Estimates for ideal, clean interfaces

compound; method; remark; work of separation [J/m²]
film of PtTe (0001) on Na2O (111); ML-predicted r²SCAN+rVV10; this method failed a lab check: work of separation; 0.55
film of Y2C3 (110) on CaMg2N2 (10-11); ML-predicted r²SCAN+rVV10; this method failed a lab check: work of separation; 1.53
film of TbTe (100) on PdCoO2 (0001); ML-predicted r²SCAN+rVV10; -; 3.81
film of CrO2 (110) on Ag2BaGeS4 (100); ML-predicted r²SCAN+rVV10; this method failed a lab check: work of separation; 0.6